Approximate values from a learned model:

Si0.64Se0.28Ge0.08 glass | ML-HSE06 (remark: a learned potential made the glass) | estimated band gap (tail states excluded): 2.01 eV
In3Pt–amorphous Al2O3 interface, with 2 O/nm² at the interface | ML-r2SCAN (remark: a learned potential made the glass; this method failed a lab check) | effective metal work function: 4.59 eV
Fe6Ga (space group R-3m), neutral Fe vacancy, Fe-rich | ML-r2SCAN | formation energy E_f: 1.41 eV
orthorhombic Mo3RuAl5C3 (molybdenum ruthenium aluminum carbide) (space group Cmcm, #63) | ML-r2SCAN | rigidity modulus: 124 GPa
Ga0.66Hf0.34O1.67 glass | ML-r2SCAN (remark: a learned potential made the glass) | DC dielectric constant: 13.8
InGaP2 (space group R3m), Co on In's site | ML-r2SCAN with HSE06 band edges (remark: further charges may be stable) | trap level E_t − E_v (+/0): 0.03 eV
orthorhombic Cr2Hf2Zr3NbN8 (space group Cmmm, #65) | ML-LDA | rigidity modulus: 175 GPa
Ni4Al3Au2 (space group R-3m) | ML-r2SCAN | formation enthalpy: -0.43 eV atom⁻¹